At the ML-r²SCAN level, Pt<sub>3</sub>Si (Immm) shows an optical reflectivity R at 633 nm of 58.1 %.